ML-r2SCAN with HSE06's shift predicts that amorphous La48Hf37Al15 oxide (remark: a learned potential made the glass; this method failed a lab check) has an estimated Tauc gap of 5.49 eV.

ML-r2SCAN with HSE06's shift predicts that a-Sn46Ag21As14S19 (at.%) (remark: a learned potential made the glass; this method failed a lab check) has an estimated Tauc gap of 0.31 eV.

ML-r2SCAN with HSE06's shift gives a-Ga5Sb59Te36 (at.%) (remark: a learned potential made the glass; this method failed a lab check) an estimated Tauc gap of 0.35 eV.

ML-r2SCAN with HSE06's shift gives a-Ti6Si22Sb60Se12 (at.%) (remark: a learned potential made the glass; this method failed a lab check) an estimated Tauc gap of 0.44 eV.

ML-r2SCAN with HSE06's shift gives amorphous Al58Te42 oxide (remark: a learned potential made the glass; this method failed a lab check) an estimated Tauc gap of 3.97 eV.

ML-r2SCAN with HSE06's shift predicts that a-Sb39S61 (at.%) (remark: a learned potential made the glass; this method failed a lab check) has an estimated Tauc gap of 1.86 eV.

ML-r2SCAN with HSE06's shift gives amorphous Ti79Ta21 oxide (remark: a learned potential made the glass; this method failed a lab check) an estimated Tauc gap of 4.09 eV.

ML-r2SCAN with HSE06's shift predicts that amorphous Si68La20Cu12 oxynitride with 19% N (remark: a learned potential made the glass; this method failed a lab check) has an estimated Tauc gap of 4.79 eV.

ML-r2SCAN with HSE06's shift predicts that a-W36Y19Sb16Te29 (at.%) (remark: a learned potential made the glass; this method failed a lab check) has an estimated Tauc gap of 1.76 eV.

ML-r2SCAN with HSE06's shift gives a-(Ta2O5)0.818(SnO2)0.182 (remark: a learned potential made the glass; this method failed a lab check) an estimated Tauc gap of 4.58 eV.

ML-r2SCAN with HSE06's shift gives a-Y16Ta10As17Se57 (at.%) (remark: a learned potential made the glass; this method failed a lab check) an estimated Tauc gap of 1.80 eV.

ML-r2SCAN with HSE06's shift predicts that amorphous Si63Zr37 oxide (remark: a learned potential made the glass; this method failed a lab check) has an estimated Tauc gap of 5.77 eV.

ML-r2SCAN with HSE06's shift gives a-(B2O3)0.709(SiO2)0.291 (remark: a learned potential made the glass; this method failed a lab check) an estimated Tauc gap of 8.05 eV.

ML-r2SCAN with HSE06's shift predicts that a-Hf9Se91 (at.%) (remark: a learned potential made the glass; this method failed a lab check) has an estimated Tauc gap of 1.44 eV.

ML-r2SCAN with HSE06's shift predicts that amorphous Al49Zr27Hf24 oxide (remark: a learned potential made the glass; this method failed a lab check) has an estimated Tauc gap of 5.47 eV.

ML-r2SCAN with HSE06's shift gives amorphous Y60Pb22Ti18 oxide (remark: a learned potential made the glass; this method failed a lab check) an estimated Tauc gap of 3.60 eV.